These calculated values have been blurred a little, so none is exact.

For the average segregation energy per defect of a Σ13(320) grain boundary in Ir with substitutional Cl at the loose site, approximate r2SCAN (Ansatz, relaxing) yields about -3.29 eV.
For reference, the approximate LDA (VASP, on a learned potential's structure, mesh ang: 32) average segregation energy per defect for a Σ17(334) grain boundary in Mo with C at interstitial site 1 is -2.28 eV.
Result for the Co Σ19(331) GB with F substituting for Co at the open site, approximate LDA (VASP) level, average segregation energy per defect: -2.0 eV.
When a Σ9(114) grain boundary in W with P in hole 1 and C in hole 3 is treated with approximate DFT-r2SCAN, the average segregation energy per defect is -2.1 eV.
We report the approximate HSE06 (Ansatz, on a learned potential's structure, coarse mesh) average segregation energy per defect for a (11-23) grain boundary in Ru with S in hole 2 as -3.11 eV.
Method: approximate DFT-r2SCAN; property: average segregation energy per defect; structure: a (11-22) GB in Ru missing one atom each at its spacious site and its tight site; value: about -1.38 eV.
We report the approximate r2SCAN (Ansatz, mesh ang: 32) average segregation energy per defect for a Σ3(111) grain boundary in Co with N for its tight atom, in a 4-fold cell as 1.0 eV.
The approximate r2SCAN (Ansatz, relaxing) number for the average segregation energy per defect of the O-doped Cu Σ17(410) grain boundary (interstitial positions 1 and 2 both occupied) is about -1.51 eV.
For the average segregation energy per defect of a Σ9(221) grain boundary in Mo with S in hole 2, approximate DFT-r2SCAN yields -3.6 eV.
[approximate LDA (VASP)] The average segregation energy per defect for the Co Σ19(331) GB with C substituting for Co at the open site is about -0.59 eV.
The approximate LDA (VASP, on a learned potential's structure, mesh ang: 32) data give the average segregation energy per defect for the Σ5(210) grain boundary of Rh doped interstitially with C at site 1 as about -0.34 eV.
Turning to a Σ19(331) grain boundary in Rh with H in hole 2 and Si for its tight atom, the approximate r2SCAN (Ansatz, on a learned potential's structure, mesh ang: 48) average segregation energy per defect amounts to 0.07 eV.
The approximate r2SCAN (Ansatz, on a learned potential's structure, mesh ang: 32, spin orbit: True) functional places the average segregation energy per defect for the second form of the Σ = 27 (115) CSL boundary in iridium with H occupying the compact Ir site at about -0.6 eV.
According to approximate r2SCAN (VASP, on a learned potential's structure, cutoff ev: 450, mesh ang: 32), the average segregation energy per defect for the Σ5(210) GB of Ir (2-fold cell) interstitially co-doped with P at position 1 and B at position 2 equals -1.9 eV.
[approximate r2SCAN (VASP, on a learned potential's structure, cutoff ev: 450, mesh ang: 32, semicore: True)] The average segregation energy per defect for a Σ27(115) grain boundary in Rh with P at interstitial site 1 is about -2.09 eV.
Checked the approximate r2SCAN (Ansatz, relaxing) average segregation energy per defect for a Σ3(111) grain boundary in Ir with H in hole 1 and C for its tight atom and got about -0.56 eV.
